Surrogate-model predictions for possibly hypothetical materials.

compound  space group  case  theory  remark  result
Co5 Ni3 Pd2 Ti2 Zr2  Pmmm, No. 47  (010) surface plane  ML-r2SCAN  -  work function 4.3 eV
In8 La2 Mg1  P4/mmm, No. 123  -  ML-r2SCAN  -  bulk elastic modulus 50 GPa
Lu12VMo4ReFe18  P-3m1  -  ML-r2SCAN  -  formation energy per atom 0.0 eV per atom
Zn3 Zr2  Pmmn, No. 59  (001) surface plane  ML-RPBE  -  adsorption energy of atomic nitrogen at the GGA-RPBE level -1.6 eV
NaSrYH6  P3  (01-13) surface  ML-r2SCAN  -  VBM depth below vacuum 5.2 eV
MgZn3O4  P3m1  neutral Mg vacancy, Mg-rich  ML-r2SCAN  -  E_form 8.7 eV
Ba6 Cu1 Ga4 Pt1  C2/c, No. 15  -  ML-r2SCAN  -  estimated band gap 0.0 eV
ordered Zn0.75Mg0.25S  I-42m, No. 121  (001) surface plane  ML-r2SCAN+rVV10  -  VBM depth below vacuum 6.3 eV
ZnMn(CO3)2  R-3  (01-12) surface  ML-r2SCAN+U  -  VBM depth below vacuum 6.8 eV
Ba11 In14 Se32  C2, No. 5  -  ML-r2SCAN  -  high-frequency dielectric constant ε∞ (r2SCAN) 5.9
Bi3 Gd1 O6  P2/c, No. 13  (110) surface plane  ML-r2SCAN  -  VBM depth below vacuum 4.9 eV
Mn2 Rh1 S4 Te48 Zr25  P3m1, No. 156  -  ML-optB86b-vdW  -  estimated band gap 0.0 eV
amorphous 74HfO2–26SiO2 (mol%)  -  -  ML-r2SCAN  a learned potential made the glass  εs 14
Ca1 O14 Pb3 Ru4  R-3m, No. 166  neutral O vacancy, μ_O at the O-rich limit  ML-r2SCAN  -  E_form 0.5 eV
InAs/CdS1−xSex (x = 0.6875) heterojunction, coherently strained to (110)-oriented AlP0.3125Sb0.6875  -  -  ML-HSE06 with spin–orbit coupling  this method failed a lab check  CBO (CdS0.3125Se0.6875 − InAs) 0.2 eV
amorphous 56.4SiO2–28.2Al2O3–15.4CaO (mol%)  -  -  ML-r2SCAN+rVV10  a learned potential made the glass  Young's modulus (Y) 87 GPa